ML estimates for possibly hypothetical materials (not first-principles results)

[ML-r2SCAN+rVV10 with HSE06 band edges] cubic Fe4N(110) contact to cubic HfPdSn(110) (remark: this method failed a lab check): barrier height Φ_Bn = 0.3 eV
[ML-r2SCAN] LuAgSn (P-62m): ΔE_f = -0.5 eV per atom
[ML-r2SCAN+rVV10] KRbBiCl5 (C2/c): ΔE_f = -1.8 eV per atom
[ML-r2SCAN with HSE06 band edges] ScIn3/GaN(0001) Schottky junction (remark: this method failed a lab check): barrier height Φ_Bn = 0.8 eV
[ML-r2SCAN with HSE06 band edges] HfCo/Si(111) Schottky junction (remark: this method failed a lab check): barrier height Φ_Bn = 0.4 eV
[ML-r2SCAN+U] Mn2CoTePb2O8 (P212121): hole effective mass m_p* = 6 m0
[ML-r2SCAN with HSE06 band edges] Rh3Se8 on diamond(001) (remark: this method failed a lab check): barrier height Φ_Bn = 4.0 eV
[ML-DD-RSH-CAM] EuNbO4 (P2/c), cobalt-on-europium substitution (Co_Eu) (remark: further charges may be stable): charge-state transition level (1+/0) referenced to the VBM = 1.4 eV
[ML-r2SCAN+rVV10] monolayer GeS on Ag(100): unrelaxed work of adhesion = 0.8 J/m2
[ML-r2SCAN] Y5Si3 on c-BN(110): interfacial energy = 2.7 J/m2
[ML-DD-RSH-CAM] AuPS4 (P-1), hydrogen interstitial defect (H_i) (remark: further charges may be stable): charge-state transition level (1+/0) referenced to the VBM = 1.1 eV
[ML-r2SCAN0] Ag2PtF6 (P42/mnm) (remark: without LO-TO splitting): highest Γ-point phonon frequency = 612 cm-1
[ML-r2SCAN] YPt2Au10 (Fmmm): free-carrier plasma frequency = 4.6 eV
[ML-HSE06 with spin-orbit coupling where it matters, averaged at 300 K] HgBeSe2 (Pna21), carriers: holes: direction-averaged hole mass from HSE06 = 0.7 m0
[ML-r2SCAN+rVV10] C-Si-H glass (27 at.% Si and 20 at.% H, balance C, density 2.129 g/cm³) (remark: a learned potential made the glass): E = 148 GPa
[ML-r2SCAN with HSE06 band edges] TaS2/c-BN(001) Schottky junction (remark: this method failed a lab check): barrier height Φ_Bn = 3.5 eV